Estimated by a model fitted to DFT

Within ML-predicted r²SCAN+rVV10, cubic CoAl(100) covered by face-centered cubic Ag(111) is found to have an ideal work of separation (W_sep) of 2.98 J m⁻².
Within ML-predicted r²SCAN+rVV10, hexagonal MgTe(10-10) covered by cubic NbC(100) (remark: this method failed a lab check: work of separation) is found to have an ideal work of separation (W_sep) of 0.67 J m⁻².
Within ML-predicted r²SCAN+rVV10, hexagonal Be(10-11) covered by α-W(100) is found to have an ideal work of separation (W_sep) of 4.45 J m⁻².
Fm-3m CaSe(100) on R-3m KNdS2(10-11) was studied in ML-predicted r²SCAN+rVV10, where its ideal work of separation (W_sep) equals 0.36 J m⁻².
Within ML-predicted r²SCAN+rVV10, Ni(001) bonded to Si₃N₄(10−10) (α-silicon nitride type) (remark: this method failed its lab check) is found to have a separation work of 2.72 J m⁻².
hexagonal Hf₅Al₃N(0001) covered by hexagonal Ti₂GaC(0001) was studied in ML-predicted r²SCAN+rVV10, where its ideal work of separation (W_sep) equals 4.1 J m⁻².
Within ML-predicted r²SCAN+rVV10, chalcopyrite CuBS₂(103) covered by α-W(100) (remark: this method failed a lab check: work of separation) is found to have an ideal work of separation (W_sep) of 2.87 J m⁻².
Within ML-predicted r²SCAN+rVV10, cubic CdS(110) covered by orthorhombic LaInO₃(100) is found to have an ideal work of separation (W_sep) of 1.11 J m⁻².
Mo(110) on Y2Si2O7(111) (thortveitite structure) was studied in ML-predicted r²SCAN+rVV10 (remark: this method failed a lab check: a work of adhesion's change between two substrates), where its separation work equals 1.23 J m⁻².
Within ML-predicted r²SCAN+rVV10, Fd-3m YIr2(100) on F-43m GaN(110) (remark: this method failed a lab check: work of separation) is found to have an ideal work of separation (W_sep) of 2.44 J m⁻².
cubic TiN(100) covered by orthorhombic ZrGe₂(010) was studied in ML-predicted r²SCAN+rVV10, where its ideal work of separation (W_sep) equals 1.72 J m⁻².
monoclinic InTaO₄(010) covered by brownmillerite-type Ca₂Al₂O₅(010) was studied in ML-predicted r²SCAN+rVV10, where its ideal work of separation (W_sep) equals 1.74 J m⁻².
P4/mmm NbIr(110) on Fm-3m BaO(100) was studied in ML-predicted r²SCAN+rVV10 (remark: this method failed a lab check: work of separation), where its ideal work of separation (W_sep) equals 2.45 J m⁻².
Within ML-predicted r²SCAN+rVV10, Cmcm ScSi(010) on P-3m1 AgScSe2(10-14) (remark: this method failed a lab check: work of separation) is found to have an ideal work of separation (W_sep) of 1.45 J m⁻².
rhombohedral TlBiS₂(0001) covered by hexagonal Hf(0001) was studied in ML-predicted r²SCAN+rVV10 (remark: this method failed a lab check: work of separation), where its ideal work of separation (W_sep) equals 0.77 J m⁻².
Within ML-predicted r²SCAN+rVV10, R-3m LiRhO2(0001) on P2/c Lu2WO6(001) is found to have an ideal work of separation (W_sep) of 1.68 J m⁻².
hexagonal Si₃N₄(10-10) covered by scheelite-type SrZnF₄(112) was studied in ML-predicted r²SCAN+rVV10, where its ideal work of separation (W_sep) equals 2.03 J m⁻².
cubic GaAs(110) covered by tetragonal V₃B₂(100) was studied in ML-predicted r²SCAN+rVV10 (remark: this method failed a lab check: work of separation), where its ideal work of separation (W_sep) equals 2.94 J m⁻².
zinc-blende ZnTe(110) covered by D022 NbGa₃(112) was studied in ML-predicted r²SCAN+rVV10 (remark: this method failed a lab check: work of separation), where its ideal work of separation (W_sep) equals 0.78 J m⁻².
Within ML-predicted r²SCAN+rVV10, Pm-3m CoGa(110) on Pm-3m Na3OCl(100) (remark: this method failed a lab check: work of separation) is found to have an ideal work of separation (W_sep) of 0.96 J m⁻².
cubic AlSb(100) covered by tetragonal Ba₂Nb₅O₉(001) was studied in ML-predicted r²SCAN+rVV10 (remark: this method failed a lab check: work of separation), where its ideal work of separation (W_sep) equals 1.51 J m⁻².
monoclinic NbAs₂(10-1) covered by hexagonal Ta₃AlC₂(0001) was studied in ML-predicted r²SCAN+rVV10, where its ideal work of separation (W_sep) equals 3.15 J m⁻².
Pm-3m MgAg(110) on P43212 Cu2S(101) was studied in ML-predicted r²SCAN+rVV10 (remark: this method failed a lab check: work of separation), where its ideal work of separation (W_sep) equals 1.15 J m⁻².
cubic Laves phase YNi₂(111) covered by Cu3Au-type PaIr₃(111) was studied in ML-predicted r²SCAN+rVV10, where its ideal work of separation (W_sep) equals 3.82 J m⁻².
Within ML-predicted r²SCAN+rVV10, cubic LaPb₃(111) covered by hexagonal Zr₃Al₃C₅(0001) is found to have an ideal work of separation (W_sep) of 1.58 J m⁻².
I41md NbP(101) on P63/mcm Hf5Ge3(10-11) was studied in ML-predicted r²SCAN+rVV10, where its ideal work of separation (W_sep) equals 3.59 J m⁻².
face-centered cubic Ag(110) covered by monoclinic CuAl(10-1) was studied in ML-predicted r²SCAN+rVV10, where its ideal work of separation (W_sep) equals 2.48 J m⁻².
Within ML-predicted r²SCAN+rVV10, β′-TaRu(101) covered by hexagonal TiB₂(10-11) is found to have an ideal work of separation (W_sep) of 4.27 J m⁻².
Within ML-predicted r²SCAN+rVV10, orthorhombic Rh₂S₃(100) covered by hexagonal LaGa₂(10-12) (remark: this method failed a lab check: work of separation) is found to have an ideal work of separation (W_sep) of 2.46 J m⁻².
Within ML-predicted r²SCAN+rVV10, rhombohedral BaSnF₆(10-10) covered by fcc Pt(100) (remark: this method failed a lab check: work of separation) is found to have an ideal work of separation (W_sep) of 0.36 J m⁻².
Within ML-predicted r²SCAN+rVV10, Pd(111) on Ta-ended TaB2(0001) (aluminium diboride structure) (remark: this method has passed no lab check, and failed one on pairs that react) is found to have a separation work of 5.53 J m⁻².
Within ML-predicted r²SCAN+rVV10, L21 Co₂FeAl(110) covered by tetragonal WSi₂(110) is found to have an ideal work of separation (W_sep) of 4.21 J m⁻².